# Predictions of a model fitted to DFT for possibly hypothetical materials (not calculations)

SiAlLaON glass (27.5 at.% Si, 9.3 at.% Al, 1.9 at.% La, 39.8 at.% O and 21.4 at.% N)
functional: ML-HSE06
remark: a learned potential made the glass
estimated band gap including tail states: 4.5 eV

amorphous Ge9S91
functional: ML-r²SCAN+D3
remark: a learned potential made the glass
estimated electronic gap not counting tail states: 2.5 eV